Machine-learning estimates, not calculations

α-quartz SiO₂, Li–Ge defect pair (Liᵢ–Ge(Si))
functional: surrogate hybrid DFT (HSE06)
remark: shallow levels aren't counted
(−1/+1) level relative to the valence band maximum: 5.45 eV

zinc-blende ZnSe [F-43m], Cl on Se's site next to Sn on Zn's site
functional: ML-estimated hybrid DFT (HSE06)
remark: shallow levels aren't counted
(+1/+3) level relative to the valence band maximum: 0.83 eV

3C-SiC [#216], Mg interstitial migration, neutral
functional: ML-estimated hybrid DFT (HSE06)
migration barrier: 1.8 eV

β-Si₃N₄, S–P defect pair (S(N)–P(Si))
functional: ML-predicted hybrid DFT (HSE06)
binding energy for (P(Si)-S(N))× formed from P(Si)′ + S(N)• (energy released on pairing): 2.34 eV

C [#227], Sc–Be defect pair (Sc(C)–Be(C))
functional: ML-predicted hybrid DFT (HSE06)
remark: shallow levels aren't counted
(0/+1) level relative to the valence band maximum: 0.75 eV

wurtzite GaN [P63mc], Re on Ga's site next to interstitial N
functional: surrogate hybrid DFT (HSE06)
binding energy for neutral defects (energy released on pairing): 2.03 eV

zinc-blende BN, vacancy–Mn defect pair (V(N)–Mn(B))
functional: ML-predicted hybrid DFT (HSE06)
remark: shallow levels aren't counted
(0/+1) level relative to the valence band maximum: 2.09 eV

rutile GeO₂, F–Y defect pair (Fᵢ–Y(Ge))
functional: surrogate hybrid DFT (HSE06)
binding energy for (Y(Ge)-Fᵢ)′′ formed from Y(Ge)′ + Fᵢ′ (energy released on pairing): 0.35 eV

monoclinic ZrO2 [P21/c], Re on Zr's site next to Ta on Zr's site
functional: ML-hybrid DFT (HSE06)
binding energy for (Re(Zr)-Ta(Zr))••• formed from Re(Zr)•• + Ta(Zr)• (energy released on pairing): -0.24 eV

beta-Ga2O3 [C2/m], Mn on Ga's site next to interstitial Ni
functional: surrogate hybrid DFT (HSE06)
remark: shallow levels aren't counted
(0/+1) level relative to the valence band maximum: 2.75 eV

fluorite CaF₂, vacancy–Mn defect pair (V(F)–Mn(Ca))
functional: ML-hybrid DFT (HSE06)
remark: shallow levels aren't counted
(+1/+2) level relative to the valence band maximum: 2.84 eV

Si, Si-vacancy-assisted migration of Si-site La, +3 charge state
functional: ML-hybrid DFT (HSE06)
migration barrier: 2.52 eV

sinoite (Si₂N₂O), Mn–O defect pair (Mnᵢ–O(N))
functional: surrogate hybrid DFT (HSE06)
remark: shallow levels aren't counted
(+1/+2) level relative to the valence band maximum: 2.23 eV

monoclinic HfO₂, Cu–C defect pair (Cuᵢ–Cᵢ)
functional: ML-hybrid DFT (HSE06)
remark: shallow levels aren't counted
(−2/−1) level relative to the valence band maximum: 5.08 eV

Ge, O–Te defect pair (Oᵢ–Te(Ge))
functional: estimated hybrid DFT (HSE06)
binding energy for (Te(Ge)-Oᵢ)•• formed from Te(Ge)•• + Oᵢ× (energy released on pairing): 0.11 eV

zinc-blende GaP [F-43m], Sc on Ga's site next to interstitial Ni
functional: ML-predicted hybrid DFT (HSE06)
remark: shallow levels aren't counted
donor ionization energy (0/+1): 1.69 eV

CdTe, Mn–F defect pair (Mn(Cd)–F(Te))
functional: estimated hybrid DFT (HSE06)
remark: shallow levels aren't counted
(0/+1) level relative to the valence band maximum: 0.87 eV

CuAu-type In₀.₅Ga₀.₅As, C–Ag defect pair (C(As)–Ag(In)), chemically ordered alloy
functional: ML-estimated hybrid DFT (HSE06)
binding energy for (Ag(In)-C(As))× formed from Ag(In)× + C(As)′ + h⁺ (energy released on pairing): -0.13 eV

hafnon (HfSiO₄), Ti–Sc defect pair (Ti(Hf)–Sc(Hf))
functional: ML-estimated hybrid DFT (HSE06)
binding energy for (Sc(Hf)-Ti(Hf))′ formed from Sc(Hf)′ + Ti(Hf)× (energy released on pairing): 0.04 eV

InGaZnO₄ [#10], N–Be defect pair (N(O)–Be(Ga)), chemically ordered alloy
functional: ML-hybrid DFT (HSE06)
binding energy for (Be(Ga)-N(O))′ formed from Be(Ga)′ + N(O)× (energy released on pairing): -0.06 eV

rhombohedral perovskite LaAlO₃, Ta–Ca defect pair (Ta(La)–Ca(Al))
functional: ML-predicted hybrid DFT (HSE06)
binding energy for neutral defects (energy released on pairing): 4.54 eV

InP, S–In defect pair (S(P)–In(P))
functional: surrogate hybrid DFT (HSE06)
binding energy for (In(P)-S(P))′ formed from In(P)′′ + S(P)• (energy released on pairing): 0.51 eV

theta-Al₂O₃, Zn–Ca defect pair (Zn(Al)–Ca(Al))
functional: estimated hybrid DFT (HSE06)
remark: shallow levels aren't counted
(+1/+2) level relative to the valence band maximum: 0.06 eV

GaAs, F–Ga defect pair (Fᵢ–Ga(As))
functional: ML-predicted hybrid DFT (HSE06)
binding energy for (Ga(As)-Fᵢ)′ formed from Ga(As)× + Fᵢ′ (energy released on pairing): 0.79 eV